Estimates for ideal, clean interfaces

| compound | theory | remark | work per unit area to separate the interface into two free surfaces [J m-2] |
|---|---|---|---|
| tetragonal Ta5Si3(110) on monoclinic TaSe3(001) | ML-predicted r2SCAN+rVV10 | - | 2.5 |
| hexagonal Be(0001) on cubic GaP(111)B | ML-predicted r2SCAN+rVV10 | this method failed a lab check: work of separation | 1.4 |